Estimates, from a fitted model

Columns: ML-estimated Debye temperature [kelvin]; ML-estimated thermal conductivity k [W/(m K)]; ML-estimated bulk modulus [gigapascals]
Mn0.84Cu0.16NiGe = 360 10.5 124
Hf3CoGe = 298 10.8 144
ZrIn5Ni = 231 32.3 83
Mn3Bi2 = 166 1.95 39.8
Zr2Ag0.9Cu0.1 = 268 22.6 105
MnSbSeO = 209 2.45 40.1
Dy2YTi2 = 217 7.7 52
Ta0.9W0.1O2 = 423 2.83 211
ZrTaCe = 167 10.6 70
Lu0.9Ti0.03Fe5.97Sn6 = 338 7.7 111
ZrIr3Sn4 = 247 9.0 152
BaRhSi3 = 349 18.2 85
orthorhombic Hf2ZrPdRu2Ge3 (space group Amm2) = 311 6.9 176
Ir0.8928Al0.0372Te2 = 221 4.87 106
TbW2Si2Os = 347 7.0 209
BPd2Pt3 = 245 44.8 235
SrCu2As1.6Sb0.4 = 227 12.5 63
N0.8C0.2 = 281 6.6 10.7
Lu0.56Sc0.44TiSi = 373 12.1 98
CeSi4Ge2Au = 310 13.4 99
EuGdAgSe3 = 200 0.96 50
VMnCoO4 = 444 2.87 133
O7Re2Sr2 = 431 5.8 169
Sn4Fe = 252 13.4 74